Estimates for ideal, clean interfaces

Formula & Functional & Remark & Ideal work of separation [J/m²] \\
\hline
TaN(11$\bar{2}$0) (P$\bar{6}$2m) grown on monoclinic ZrO$_{2}$(110) & ML-estimated r2SCAN+rVV10 & this method failed a lab check: work of separation & 1 \\
Mo$_{2}$N(001) grown on PbSe(110) & ML-estimated r2SCAN+rVV10 & this method failed a lab check: work of separation & 1.6 \\
AlSb(100) grown on LiF(100) & ML-estimated r2SCAN+rVV10 & - & 0.4 \\
PbSe(111) grown on hexagonal CdS(11$\bar{2}$0) & ML-estimated r2SCAN+rVV10 & - & 0.4 \\
Ru$_{7}$B$_{3}$(0001) grown on CaAgAs(0001) & ML-estimated r2SCAN+rVV10 & this method failed a lab check: work of separation & 2.4 \\
perovskite CaSnO$_{3}$(100) grown on Na$_{3}$OCl(110) & ML-estimated r2SCAN+rVV10 & - & 1.2 \\
ZrGe$_{2}$(010) grown on tetragonal BaTiO$_{3}$(100) & ML-estimated r2SCAN+rVV10 & this method failed a lab check: work of separation & 1.9 \\
P213 RuSi(100) on Fm-3m Na2O(111) & ML-estimated r2SCAN+rVV10 & - & 0.9 \\
Pnma Co2Si(001) on P-3m1 SrMg2Bi2(10-11) & ML-estimated r2SCAN+rVV10 & this method failed a lab check: work of separation & 1.4 \\
Ru$_{4}$Si$_{3}$(001) grown on RbTmO$_{2}$(10$\bar{1}$1) & ML-estimated r2SCAN+rVV10 & this method failed a lab check: work of separation & 0.8 \\
WB(001) grown on TiAlN$_{2}$(001) [rock salt (100)] & ML-estimated r2SCAN+rVV10 & - & 2.8 \\
BaPd(111) grown on Pr$_{2}$O$_{2}$Se(01$\bar{1}$1) & ML-estimated r2SCAN+rVV10 & this method failed a lab check: work of separation & 0.8 \\